ML-r²SCAN, of the electrons alone, at long wavelengths predicts that SrCa₃(CO₃)₄ (space group No. 155) has a birefringence of 0.150.
ML-DFT-HSE06 predicts that Ru₂ZrSi (space group No. 225) has a birefringence of 0.000.
ML-DFT-HSE06 gives Ra₃ZnGeWO₉ (space group No. 186) a birefringence of 0.022.
ML-r²SCANh, of the electrons alone, at long wavelengths predicts that Sr5Nb2O10 (space group Cmc21) has a birefringence of 0.037.
ML-HSEsol, of the electrons alone, at long wavelengths predicts that Mg₃Zn₈Te₆Se₄S (space group No. 2) has a birefringence of 0.028.
ML-DFT-HSE06 predicts that RaBaAg2P2 (space group P-3m1) has a birefringence of 0.531.
ML-r²SCAN, of the electrons alone, at long wavelengths gives Ba₆Sc₂Al₄O₁₅ (space group No. 9) a birefringence of 0.020.
ML-r²SCAN, of the electrons alone, at long wavelengths predicts that Ba₆Sc₂Lu₄O₁₅ (space group No. 13) has a birefringence of 0.032.
ML-DFT-HSE06 gives SrHfV₂O₈ (space group No. 12) a birefringence of 0.085.
ML-DFT-HSE06 predicts that K2Cd(SeO3)2 (space group R-3m) has a birefringence of 0.169.
ML-DFT-HSE06 gives YbMoO₄Cl (space group No. 2) a birefringence of 0.084.
ML-r²SCAN+U and HSE06 predicts that Ni₄OF₁₁ (space group No. 1) has a birefringence of 0.230.
ML-DFT-HSE06 gives YSbS₃ (space group No. 148) a birefringence of 0.221.
ML-DFT-HSE06 gives ErSbO4 (space group P2/c) a birefringence of 0.051.
ML-HSE06, on the structure from r²SCAN+U, of the electrons alone, at long wavelengths predicts that NaPr₂OsO₆ (space group No. 14) has a birefringence of 0.062.
ML-DFT-r2SCAN gives HfTi₂O₆ (space group No. 141) a birefringence of 0.083.